Machine-learning estimates, not calculations

alpha-alumina (space group R-3c), As substitutional on Al next to a Ti substitutional on Al
functional: ML-estimated hybrid DFT (HSE06)
remark: shallow levels aren't counted
(−3/−2) CTL above the VBM: 7.02 eV

monoclinic ordered Hf0.5Zr0.5O2 (space group Pc), Se substitutional on O next to an Y substitutional on Zr, an ordered alloy
functional: estimated hybrid DFT (HSE06)
remark: shallow levels aren't counted
(−3/−1) CTL above the VBM: 5.51 eV

monoclinic hafnium oxide, Sc substitutional on Hf next to the vanadium interstitial
functional: estimated hybrid DFT (HSE06)
remark: shallow levels aren't counted
(−1/0) CTL above the VBM: 4.3 eV

hexagonal La2O3 (space group P-3m1), F on O's site next to interstitial Co
functional: surrogate hybrid DFT (HSE06)
remark: shallow levels aren't counted
(+1/+2) CTL above the VBM: 3.95 eV

4H-silicon carbide, Ge substitutional on Si next to a H substitutional on Si
functional: ML-hybrid DFT (HSE06)
remark: shallow levels aren't counted
(−3/−2) CTL above the VBM: 2.6 eV

wurtzite AlN (space group P63mc), As on N's site next to Li on Al's site
functional: estimated hybrid DFT (HSE06)
remark: shallow levels aren't counted
(+2/+3) CTL above the VBM: 0.94 eV

diamond cubic silicon (space group Fd-3m), substitutional Nb impurity next to the Li interstitial
functional: ML-predicted hybrid DFT (HSE06)
remark: shallow levels aren't counted
(+1/+2) CTL above the VBM: 0.55 eV

cubic BAs (space group F-43m), S on As's site next to Zr on B's site
functional: estimated hybrid DFT (HSE06)
remark: shallow levels aren't counted
(0/+2) CTL above the VBM: 1 eV

rhombohedral lanthanum aluminate (space group R-3c), Sc substitutional on La next to a Sr substitutional on La
functional: ML-hybrid DFT (HSE06)
remark: shallow levels aren't counted
(0/+1) CTL above the VBM: 0.34 eV

h-boron nitride (space group P63/mmc), missing N atom next to the F interstitial
functional: estimated hybrid DFT (HSE06)
remark: shallow levels aren't counted
(−1/0) CTL above the VBM: 4.91 eV

rutile GeO2 (space group P42/mnm), Ag on Ge's site next to Cd on Ge's site
functional: ML-estimated hybrid DFT (HSE06)
remark: shallow levels aren't counted
(−4/−3) CTL above the VBM: 2.43 eV

monoclinic IGZO (InGaZnO4) (space group P2/m), Hf substitutional on Ga next to a missing Ga atom, an ordered alloy
functional: ML-hybrid DFT (HSE06)
remark: shallow levels aren't counted
(−1/+1) CTL above the VBM: 1.3 eV

α-SnO (space group P4/nmm), Be on Sn's site next to F on O's site
functional: surrogate hybrid DFT (HSE06)
remark: shallow levels aren't counted
(−1/+1) CTL above the VBM: 0.32 eV

bixbyite indium oxide, B substitutional on In next to a Ba substitutional on In
functional: ML-predicted hybrid DFT (HSE06)
remark: shallow levels aren't counted
(−1/0) CTL above the VBM: 1.24 eV

2H-tungsten disulfide (space group P63/mmc), La substitutional on W next to a Nb substitutional on W
functional: surrogate hybrid DFT (HSE06)
remark: shallow levels aren't counted
(−1/0) CTL above the VBM: 0.53 eV

wurtzite gallium nitride, Sn substitutional on Ga next to a Te substitutional on N
functional: estimated hybrid DFT (HSE06)
remark: shallow levels aren't counted
(+1/+2) CTL above the VBM: 3.16 eV

rutile titanium dioxide, Cu interstitial next to the Li interstitial
functional: ML-predicted hybrid DFT (HSE06)
remark: shallow levels aren't counted
(+2/+3) CTL above the VBM: 1.63 eV

alpha-quartz silica, Be substitutional on Si next to a missing Si atom
functional: estimated hybrid DFT (HSE06)
remark: shallow levels aren't counted
(0/+1) CTL above the VBM: 0.57 eV

hafnon (hafnium silicate), Be substitutional on Hf next to a P substitutional on Si
functional: ML-estimated hybrid DFT (HSE06)
remark: shallow levels aren't counted
(−1/0) CTL above the VBM: 1.01 eV

beta-gallium oxide, Nb substitutional on Ga next to a Sc substitutional on Ga
functional: estimated hybrid DFT (HSE06)
remark: shallow levels aren't counted
(+1/+2) CTL above the VBM: 2.81 eV

cubic scandium oxide (space group Ia-3), F substitutional on O next to a Te substitutional on O
functional: ML-predicted hybrid DFT (HSE06)
remark: shallow levels aren't counted
(−1/+1) CTL above the VBM: 4.94 eV

Si2N2O (space group Cmc21), Ti on Si's site next to a vacancy of Si
functional: ML-hybrid DFT (HSE06)
remark: shallow levels aren't counted
(−3/−2) CTL above the VBM: 3.94 eV

monoclinic zirconia, Mo substitutional on Zr next to a Ta substitutional on Zr
functional: ML-predicted hybrid DFT (HSE06)
remark: shallow levels aren't counted
(−1/0) CTL above the VBM: 4.69 eV

2H-molybdenum disulfide, Ta substitutional on Mo next to a Ti substitutional on Mo
functional: ML-predicted hybrid DFT (HSE06)
remark: shallow levels aren't counted
(−2/−1) CTL above the VBM: 0.61 eV

zinc-blende GaAs (space group F-43m), Mg on Ga's site next to W on Ga's site
functional: ML-estimated hybrid DFT (HSE06)
remark: shallow levels aren't counted
(−1/0) CTL above the VBM: 1.26 eV